Surrogate-model predictions

Within surrogate HSE06, the Mg_Si-Si_C pair in 4H-SiC (remark: shallow levels aren't counted) is found to have a transition level above valence band (+5/+3) of 0.1 eV.
Within ML-predicted HSE06, Mn on Si's site next to interstitial Co in HfSiO4 (I41/amd) (remark: shallow levels aren't counted) is found to have a 0/-1 charge-state transition energy above the VBM of 4.22 eV.
Tellurium in place of one oxygen atom beside an In_Zn substitution in wurtzite ZnO (P63mc) was studied in ML-HSE06 (remark: shallow levels aren't counted), where its transition level above valence band (+2/+1) equals 0.01 eV.
Sr at a Hf site next to interstitial Co in HfZrO4 (Pc) (an ordered alloy) was studied in ML-HSE06 (remark: shallow levels aren't counted), where its position of the +1/0 level above the VBM equals 1.93 eV.
A complex of a nickel atom at an interstitial site and an extra, interstitial oxygen atom in monoclinic ZrO2 was studied in estimated HSE06 (remark: shallow levels aren't counted), where its (+3/+2) level measured from the valence band maximum equals 0.81 eV.
Within ML-estimated HSE06, C on Hf's site next to Nb on Hf's site in monoclinic HfO2 (remark: shallow levels aren't counted) is found to have a (+2/+1) level measured from the valence band maximum of 0.55 eV.
P occupying one C site next to interstitial Be in diamond was studied in surrogate HSE06 (remark: shallow levels aren't counted), where its position of the -1/-2 level above the VBM equals 5.29 eV.
Within estimated HSE06, a nearest-neighbor pair of an extra, interstitial Ge atom and an Al_Ge substitution in SiGe, ordered as zinc blende (the real alloy is random) (remark: shallow levels aren't counted) is found to have a transition level above valence band (+1/-1) of 0.93 eV.
A complex of Al substituting for Zr and one Cl atom in place of a host O atom at nearest-neighbour separation in zircon, ZrSiO4 was studied in surrogate HSE06 (remark: shallow levels aren't counted), where its E(+2/+1) − E_VBM equals 0.26 eV.
Within ML-estimated HSE06, the nearest-neighbour configuration of one Cu atom in an interstitial position and interstitial Na in α-quartz SiO2 (remark: shallow levels aren't counted) is found to have a (0/-2) level measured from the valence band maximum of 7.69 eV.
Within estimated HSE06, the first-neighbour pair formed by La substituting for Ga and P occupying one N site in wurtzite GaN (P63mc) (remark: shallow levels aren't counted) is found to have a +4/+2 thermodynamic level (from VBM) of 0.21 eV.
S on N's site next to Sb on Al's site in wurtzite AlN (P63mc) was studied in ML-HSE06 (remark: shallow levels aren't counted), where its thermodynamic +3/+1 level above the valence band equals 2.72 eV.
A vacancy of O next to interstitial Mn in β-Ga2O3 was studied in estimated HSE06 (remark: shallow levels aren't counted), where its +1/0 charge-state transition energy above the VBM equals 3.62 eV.
A molybdenum atom occupying a lanthanum site paired with a N_i interstitial in hexagonal La2O3 was studied in ML-predicted HSE06 (remark: shallow levels aren't counted), where its ε(+6/+5) referenced to the valence band edge equals 0.92 eV.
Within ML-predicted HSE06, a Cr_i interstitial beside a Sc atom occupying a Be site in wurtzite BeO (P63mc) (remark: shallow levels aren't counted) is found to have a ε(+4/+3) above the valence band maximum of 1.23 eV.
The first-neighbour pair formed by the P_Zn substitutional defect and Ag at a site normally held by Zn in zinc-blende ZnS was studied in ML-HSE06 (remark: shallow levels aren't counted), where its 0/-2 ionization level above the VBM equals 2.73 eV.
Within surrogate HSE06, C on N's site next to Ti on Si's site in Si2N2O (Cmc21) (remark: shallow levels aren't counted) is found to have a ε(-1/-2) referenced to the valence band edge of 5.68 eV.
A complex of Ti at a Ga site and an extra, interstitial O atom in cubic GaP was studied in surrogate HSE06 (remark: shallow levels aren't counted), where its energy of the +1/0 transition above the valence band top equals 1.08 eV.
Within estimated HSE06, Na on Zn's site next to interstitial Cl in ZnTe (F-43m) (remark: shallow levels aren't counted) is found to have a transition level above valence band (0/-2) of 0.89 eV.
Within estimated HSE06, a hydrogen atom at an interstitial site beside substitutional lanthanum on the zinc sublattice in zinc-blende ZnSe (remark: shallow levels aren't counted) is found to have a location of ε(+2/0) above the valence band edge of 1.24 eV.
Within ML-estimated HSE06, one P atom in place of a host La atom adjacent to the Ge-on-Al substitution in rhombohedral LaAlO3 (remark: shallow levels aren't counted) is found to have a -2/-3 level relative to the VBM of 4.84 eV.
Within surrogate HSE06, B on Mg's site next to In on Mg's site in rock-salt MgO (remark: shallow levels aren't counted) is found to have a transition level for 0/-1 relative to the VBM of 6.15 eV.
Within ML-estimated HSE06, a complex of one Si atom in place of a host Se atom and Nb at a site normally held by W at nearest-neighbour separation in bulk 2H-WSe2 (remark: shallow levels aren't counted) is found to have a 0/-1 ionization level above the VBM of 0.29 eV.
Gallium replacing an oxygen atom paired with zinc at an aluminum site in α-Al2O3 (R-3c) was studied in surrogate HSE06 (remark: shallow levels aren't counted), where its transition level above valence band (-1/-2) equals 4.85 eV.